Compound  Symmetry  Theory  Remark  Result
tetragonal ThAgHf₂ (110)  P4/mmm, No. 123  ML-r2SCAN  -  surface energy 1.45 J/m2
BiGeS glass (atomic ratio Bi:Ge:S = 9:8:83)  -  ML-r2SCAN+D3  a learned potential made the glass  formation energy -0.06 eV/atom
amorphous C95W5 oxynitride with 7% N  -  ML-r2SCAN with HSE06's shift  a learned potential made the glass; this method failed a lab check  predicted Tauc gap 4.31 eV
monolayer WSSe (S side down) on Ta(110)  -  ML-r2SCAN+rVV10 with HSE06 band edges  this method failed a lab check  electron barrier 0.69 eV